The following values are all machine-learning estimates of the named functional's results, rather than calculations or measurements. Some random noise has been added.

When Sr(111) on Al-ended V2AlC(0001) (211 MAX structure) with 4.4e14 atoms/cm² of Cl where the two meet (remark: this method has passed no lab check, and failed one on pairs that react) is treated with surrogate r2SCAN+rVV10, the relaxed separation work is about 1.6 J/m2.
With the surrogate HSE06 functional, the neutral-pair binding energy for the 1NN complex of one Hf atom in an interstitial position with Na at an interstitial site in ZnTe works out to 0.80 eV.
In surrogate r2SCAN, the segregation energy (best interface site versus semiconductor bulk, negative values favour pile-up) associated with Mo at an interstitial site at the interface between LaGe and SiGe(110) (remark: an idealized interface) is -1.3 eV.
Checked the surrogate r2SCAN dopant segregation energy (positive if the dopant prefers the semiconductor interior to every interface site) for interstitial Sc located at the SiGe(001)/Al (fcc) boundary (remark: an idealized interface) and got -2.3 eV.
The relaxed work of adhesion for the Ag(001)/scheelite-type HfGeO4(001) interface with F at 9.4 atoms per nm² (remark: this method failed a lab check: a work of adhesion's change between two substrates), according to surrogate r2SCAN+rVV10, is 0.9 J/m2.
Question: For the nearest-neighbour configuration of the Al_Si substitutional defect and the N interstitial in Si (Fd-3m), what is the defect-pair binding energy (all species neutral, positive for attraction) in surrogate HSE06? Answer: 1.3 eV.
We report the surrogate r2SCAN impurity-modified work of separation for Ru(0001) deposited over Cl at 4.8 atoms per nm² on B-ended ScB2(11-21) (aluminium diboride structure) (remark: not checked against measurements) as about 0.7 J/m².
What does surrogate HSE06 give for the pair stabilization energy (energy saved by combining two neutral defects into a neutral complex) of a pair of adjacent defects in 3C-SiC comprising a single Zr atom replacing Si and Te on the C sublattice? 0.3 eV.
Surrogate r2SCAN predicts the solute segregation energy (energy with the dopant at its preferred interface site less that with it in the semiconductor) for a single Li interstitial at the Si(110) face beneath a layer of Hf2Au (relaxed from COD 1510176) (remark: an idealized interface) to be about -0.9 eV.
[surrogate HSE06] The defect-defect binding energy for Se on the S sublattice and a single Zr adatom on neighbouring sites in monolayer WS2 (remark: all defects neutral) is 0.60 eV.
The surrogate HSE06 result for the pair stabilization energy (energy saved by combining two neutral defects into a neutral complex) of the H_O substitutional defect next to F substituting for O in HfO2 (P21/c) is 2.7 eV.
The surrogate HSE06 result for the attachment energy (one extra neutral interstitial joining a neutral cluster, positive if bound) of the Fe interstitial attached to the vacancy-dopant cluster Sn3V in silicon is 2.1 eV.
The short answer is that the surrogate HSE06 neutral complex binding energy for O substituting for Te and a single Mg atom replacing Zn on neighbouring sites in ZnTe (F-43m) is about 1.42 eV.
Property: relaxed separation work; system: the Co(0001)/PtCoO2(01-12) (delafossite structure) interface with 1.3e15 atoms/cm² of H (remark: not checked against measurements); surrogate r2SCAN value: about 1.2 J/m².
Entry for the defect in silicon made by adding a single Ta interstitial to the C2V cluster (remark: all defects neutral): surrogate HSE06 incremental interstitial binding energy = 4.4 eV.
Surrogate HSE06 predicts the neutral-state binding energy for a vacancy on the O sublattice directly beside a single Cr interstitial in orthorhombic Si2N2O to be 3.5 eV.
The pair binding strength (energy by which the neutral pair lies below its separate neutral constituents) that surrogate HSE06 assigns to bixbyite In2O3 containing one F atom in an interstitial position and a single P atom replacing O as nearest neighbours is about 1.1 eV.
